Rough figures, taken from calculations and perturbed at random

{"formula": "orthorhombic HfO2", "sg": "Pca2_1", "case": "Sr–Y defect pair (Sr_Hf–Y_Hf)", "xc": "approximate HSE06 hybrid DFT", "binding energy (positive if they attract) (Fermi level at mid-gap) [eV]": -0.27}